Machine-learning estimates, not calculations

The In_Hf substitutional defect in the first coordination shell of S on the O sublattice in polar orthorhombic HfO2 was studied in ML-estimated HSE06, where its binding energy for all-neutral constituents equals 1.53 eV.
Within surrogate r2SCAN, substitutional La on the Si sublattice diffusing with a Si vacancy [-2] in SiC (4H) is found to have a migration enthalpy of 3.86 eV.